A fitted model's guesses for materials that may not exist:

ML-HSE predicts that K3Li3Ge2IrF18 (space group C2) has a predicted electronic band gap of 2.67 eV.
ML-HSE predicts that SrCaAgP (space group P21/c) has a predicted electronic band gap of 0.43 eV.
ML-HSE predicts that Ag2SCl6 (space group P-31m) has a predicted electronic band gap of 2.47 eV.
ML-HSE predicts that CaMg2MnP4O14 (space group P21/c) has a predicted electronic band gap of 5.90 eV.
ML-PBE0 gives Ba24Ca7MgO32 (space group R3m) a predicted electronic band gap of 4.37 eV.
ML-HSE predicts that B3OF5 (space group P1) has a predicted electronic band gap of 6.89 eV.
ML-HSE predicts that PdIr3Se8 (space group C2/m) has a predicted electronic band gap of 0.00 eV.
ML-HSE predicts that CsRb3Re4Te3MoO28 (space group Cmc2_1) has a predicted electronic band gap of 3.81 eV.